{"formula": "interface of Al0.0625Ga0.9375As0.1875Sb0.8125 with Ga0.5Al0.5Sb (substrate: GaSb(001))", "xc": "ML-HSE06 + SOC", "remark": "this method failed a lab check", "conduction band offset ΔEc (positive if lower in Al0.0625Ga0.9375As0.1875Sb0.8125) [eV]": 0.57}
{"formula": "CdS0.3125Se0.6875/Zn0.375Cd0.0625Mg0.5625Se0.8125Te0.1875 on ZnTe(110)", "xc": "ML-HSE06 + SOC", "remark": "this method failed a lab check", "conduction band offset ΔEc (positive if lower in CdS0.3125Se0.6875) [eV]": 0.78}
{"formula": "InAs/Cd0.8125Mg0.1875Se on Zn0.5Cd0.5Se(001)", "xc": "ML-HSE06 + SOC", "remark": "this method failed a lab check", "conduction band offset ΔEc (positive if lower in InAs) [eV]": 0.34}
{"formula": "interface of Cd0.625Zn0.375Se with In0.3125Al0.25Ga0.4375As (substrate: InP(001))", "xc": "ML-HSE06 + SOC", "remark": "this method failed a lab check", "conduction band offset ΔEc (positive if lower in Zn0.375Cd0.625Se) [eV]": 0.19}